ML estimates (not calculations).

BiSrVO5 in P21/c
functional: ML-hybrid DFT (HSE06)
high-frequency dielectric constant ε∞: 3.80

Lu2Ti2O7 in Pca21, #29
functional: ML-PBEsol+U
high-frequency dielectric constant ε∞: 5.62

Fe2Al2Se5 in P-3m1
functional: ML-hybrid DFT (HSE06)
high-frequency dielectric constant ε∞: 6.58

Ba3Fe3NbSi2O14 in P321, #150
functional: ML-r2SCAN+U and HSE06
high-frequency dielectric constant ε∞: 3.58

K5MgZnAs3 in P63mc, #186
functional: ML-DFT (r2SCAN)
r2SCAN electronic dielectric constant: 5.90

Pb2WO5 in P21/c, #14
functional: ML-hybrid DFT (HSE06)
high-frequency dielectric constant ε∞: 4.43

Mg3Ti3Bi4Ir2O18 in P21/c, #14
functional: ML-r2SCANh
high-frequency dielectric constant ε∞: 5.99

In3Bi2F15 in P3
functional: ML-DFT (r2SCAN)
high-frequency dielectric constant ε∞: 2.74

NaInSe2 in I4/mcm, #140
functional: ML-r2SCAN and r2SCAN+rVV10
high-frequency dielectric constant ε∞: 6.25

KGaBiSb3 in Pnma, #62
functional: ML-hybrid DFT (HSE06)
high-frequency dielectric constant ε∞: 14.4

Rb2IrTe2 in Immm, #71
functional: ML-r2SCAN and r2SCAN+rVV10
high-frequency dielectric constant ε∞: 6.55

LiAlO2 in Fd-3m, #227
functional: ML-DFT (r2SCAN)
r2SCAN electronic dielectric constant: 2.92

Y2MgCrO6 in P-1, #2
functional: ML-hybrid DFT (HSE06)
high-frequency dielectric constant ε∞: 4.48

Mg6TeSeS4 in P-3m1
functional: ML-r2SCAN and r2SCAN+rVV10
high-frequency dielectric constant ε∞: 5.64

K9Y4Sc2CrSb2Te18 in P-1, #2
functional: ML-r2SCAN+rVV10 and HSE06
high-frequency dielectric constant ε∞: 7.25

PbSbO3 in R-3m, #166
functional: ML-r2SCAN+U and HSE06
high-frequency dielectric constant ε∞: 5.22

Na3Li4La2MgBi5 in P-3m1, #164
functional: ML-r2SCAN and r2SCAN+rVV10
high-frequency dielectric constant ε∞: 12.1

CsAuS in Cmcm, #63
functional: ML-DFT (r2SCAN)
r2SCAN electronic dielectric constant: 4.23

SnTa2O6 in Pc, #7
functional: ML-DFT (r2SCAN)
high-frequency dielectric constant ε∞: 5.49

CuNiO2 in I41/amd, #141
functional: ML-DFT (r2SCAN)
r2SCAN electronic dielectric constant: 7.30

Ca2YPaN4 in P2/m, #10
functional: ML-DFT (r2SCAN)
r2SCAN electronic dielectric constant: 7.00

BiGeTe3 in R-3
functional: ML-r2SCAN and HSE06
high-frequency dielectric constant ε∞: 14.2

Cu2Sb3Nb2O12 in P21/c
functional: ML-hybrid DFT (HSE06)
high-frequency dielectric constant ε∞: 5.52

Rb3NaH4 in P3m1, #156
functional: ML-DFT (r2SCAN)
high-frequency dielectric constant ε∞: 2.58

V2InGa5O12F4 in P-1
functional: ML-hybrid DFT (HSE06)
high-frequency dielectric constant ε∞: 3.44

Th2PON in P3m1, #156
functional: ML-DFT (r2SCAN)
high-frequency dielectric constant ε∞: 8.5

RbWO3F in P21/m, #11
functional: ML-DFT (r2SCAN)
r2SCAN electronic dielectric constant: 2.91

Ba3Fe2O5I2 in C2
functional: ML-hybrid DFT (HSE06)
high-frequency dielectric constant ε∞: 4.21

Cr2MoO6 in C2
functional: ML-HSE06, on the structure from r2SCAN
high-frequency dielectric constant ε∞: 6.15

PtHfTeSe6 in P2/m, #10
functional: ML-DFT (r2SCAN)
r2SCAN electronic dielectric constant: 14.9

N-phase NaNbO3
functional: ML-DFT (r2SCAN)
high-frequency dielectric constant ε∞: 4.76

In3O4Br in Cmcm, #63
functional: ML-DFT (r2SCAN)
high-frequency dielectric constant ε∞: 4.11